Calculated results with some random noise added

approximate r²SCAN run on GeO2 [P3121], La migration by the interstitial mechanism, α-quartz, charge +3 finished: migration energy (Em) parallel to [0 0 1] = 0.22 eV
approximate r²SCAN run on SiC [P6_3mc, no. 186], migration of the F interstitial, 4H, q = +1 finished: migration barrier within the (0 0 1) plane = 1.59 eV
approximate r²SCAN run on GaN [P6_3mc, no. 186], migration of the Ge interstitial, wurtzite, q = +4 (remark: In r2SCAN a form with the displaced host atom further from the guest, or the host further rearranged, lies up to 0.5 eV below the lowest compact form) finished: migration barrier within the (0 0 1) plane = 1.94 eV
approximate r²SCAN run on WS2 [P6_3/mmc, no. 194], migration of the Au interstitial, bulk 2H, q = +1 (remark: r2SCAN's barrier changed by -0.10 eV from the smaller supercell to the larger, so it may not be converged in the cell's size) finished: migration barrier within the (0 0 1) plane = 0.5 eV
approximate r²SCAN run on LaAlO3 [R-3c], Fe migration by the interstitial mechanism, rhombohedral, charge +3, unpaired electrons: 3 finished: migration energy (Em) parallel to [1 2 -1] = 2.04 eV
approximate HSE06 run on TiSrO3 [I4/mcm, no. 140], migration of the Sb interstitial, tetragonal, q = +3 (remark: At the highest saddle the closed shell isn't the lowest electronic state) finished: 3D migration barrier = 2 eV
approximate HSE06 run on ordered Hf0.5Zr0.5O2 [Pc, no. 7], migration of the Pd interstitial, ordered ferroelectric, q = 0 finished: migration energy (Em) parallel to [1 0 0] = 1 eV
approximate r²SCAN run on TaN [P-6m2, no. 187], diffusion of Ta-site Si via Ta vacancies, WC-type finished: migration barrier within the (0 0 1) plane = 3.92 eV
approximate HSE06 run on Al2O3 [C2/m, no. 12], migration of the Li interstitial, θ-phase, q = +1 finished: migration energy (Em) parallel to [0 1 0] = 0.03 eV
approximate r²SCAN run on HfO2 [Pca2_1, no. 29], migration of the As interstitial, polar orthorhombic, q = +5 finished: migration energy (Em) parallel to [0 0 1] = 2.42 eV
approximate r²SCAN run on CdTe [F-43m, no. 216], migration of the As interstitial, zinc-blende, q = +1 finished: 3D migration barrier = 0.56 eV
approximate r²SCAN run on Ti [P6_3/mmc, no. 194], diffusion of Ti-site Zn via Ti vacancies, hcp finished: migration barrier within the (0 0 1) plane = 0.78 eV
approximate r²SCAN run on SiGe [F-43m], Be migration by the interstitial mechanism, ordered zinc-blende, charge +2 finished: 3D migration barrier = 0.51 eV
approximate r²SCAN run on GaP [F-43m, no. 216], migration of the Cl interstitial, zinc-blende, q = +1 finished: 3D migration barrier = 1.54 eV
approximate r²SCAN run on YF3 [Pnma], As migration by the interstitial mechanism, orthorhombic, charge -1 finished: 3D migration barrier = 1.32 eV
approximate r²SCAN run on HfSiO4 [I41/amd], Ge migration by the interstitial mechanism, zircon-type, charge +4 (remark: r2SCAN's barrier changed by +0.46 eV from the smaller supercell to the larger, so it may not be converged in the cell's size) finished: migration energy (Em) parallel to [0 0 1] = 1.12 eV